ML estimates for materials that may not exist:

Calculations on CaInCrSe$_{4}$ (Imma, #74) with ML-r2SCAN yield a static dielectric constant of 13.5.
With ML-r2SCAN, we obtain for Al18Fe4CuAu8 (Amm2) a plasma energy of 3.02 eV.